Machine-learning estimates, not calculations

Within surrogate HSE06, Na on Hf's site next to interstitial Cu in monoclinic HfO2 in P21/c is found to have an Eb (positive = bound) for (Na_Hf-Cuᵢ)¹⁺ from Na_Hf¹⁻ + Cuᵢ²⁺ of 1.24 eV.
A titanium-on-aluminum substitution neighboring a tungsten-on-aluminum substitution (Ti_Al–W_Al) in wurtzite aluminium nitride was studied in ML-HSE06, where its Eb (positive = bound) for neutral pair from neutral constituents equals 0.62 eV.